Surrogate-model predictions

formula, space group, case, functional, remark, result
3C-carborundum, F-43m, (Be_Si–F_i) defect complex, surrogate HSE06, shallow levels aren't counted, acceptor level (0/−1) above E_v 1.4 eV
monoclinic HfO2, P21/c, C on Hf's site next to Li on Hf's site, surrogate HSE06, shallow levels aren't counted, acceptor level (0/−1) above E_v 1.17 eV
cubic boron nitride, -, (C_B–Zr_B) defect complex, estimated HSE06, shallow levels aren't counted, double acceptor level (−1/−2) above E_v 5.37 eV
wurtzite GaN, P63mc, interstitial Fe next to interstitial Na, estimated HSE06, -, binding energy (isolated defects minus complex) for neutral pair from neutral constituents 0.22 eV
diamond cubic Si, Fd-3m, Ru on Si's site next to Se on Si's site, ML-estimated HSE06, shallow levels aren't counted, donor level (+1/0) below E_c 0.33 eV
α-quartz SiO2, P3221, Fe on Si's site next to P on Si's site, ML-predicted HSE06, -, binding energy (isolated defects minus complex) for Fe_Si[0] + P_Si[+1] → (Fe_Si-P_Si)[+1] 0.31 eV
alpha-Al2O3, R-3c, In on Al's site next to Li on Al's site, ML-predicted HSE06, -, binding energy (isolated defects minus complex) for In_Al[0] + Li_Al[−1] → (In_Al-Li_Al)[−1] 0.24 eV
rhombohedral LaAlO3, R-3c, Br on O's site next to Na on Al's site, ML-estimated HSE06, -, binding energy (isolated defects minus complex) for Br_O[+1] + Na_Al[−2] → (Br_O-Na_Al)[−1] 0.86 eV
beta-Ga2O3, C2/m, Mo on Ga's site next to interstitial Cl, ML-predicted HSE06, shallow levels aren't counted, triple donor level (+3/+2) above E_v 1.49 eV
zinc-blende indium monophosphide, -, "Cd_i migration, 2+ charge state", ML-predicted r2SCAN, -, migration barrier 0.83 eV